ML-r²SCAN+rVV10 with HSE06 band edges predicts that 1L-MoSe2 in contact with Zn(0001) (remark: this method failed a lab check) has an electron barrier of 0.57 eV.
ML-r2SCAN gives K3SbS4(100) surface (Pmn21, orthorhombic) (from the bulk band edges) an ionization potential of 5.15 eV.
ML-r²SCAN+rVV10 with HSE06 band edges predicts that Tl2O(0001) [R-3m]/CuGaO2(01-12) [R-3m] has a valence offset (film less substrate) of 0.46 eV.
ML-RPBE predicts that Ni3NbSc2(10-10) surface (P63/mmc, hexagonal) has an adsorption energy of H by RPBE of -0.86 eV.
ML-HSE06 + SOC predicts that MgS/Si0.78125Ge0.21875 on Si(001) (remark: this method failed a lab check) has an electron barrier from the first layer into the second of -0.54 eV.
ML-HSE06 gives Va_S^{0} in UTl2S4 (Pbam, orthorhombic) (S-rich) a formation energy of 1.59 eV.
ML-r2SCAN gives Co2Si3Se3 (R-3, rhombohedral) an electron effective mass of 1.87 m_e.
ML-r²SCAN+rVV10 gives the (001) surface of Sr3HgF8 (P2/m) an ionization potential of 7.39 eV.